Surrogate-model predictions for known or invented materials:

## IrSc2O5 (space group No. 9)
ML-r²SCAN+U results
vibrational Helmholtz free energy at 1000 K: -193 meV/atom

## Cr2Mg3O8 (space group No. 166)
ML-r²SCAN+U results
vibrational Helmholtz free energy at 1000 K: -172 meV/atom

## SiClAs (space group P63/mmc)
ML-r²SCAN+rVV10 results
vibrational Helmholtz free energy at 1000 K: -359 meV/atom

## AuP3 (space group No. 166)
ML-r2SCAN results
vibrational Helmholtz free energy at 1000 K: -344 meV/atom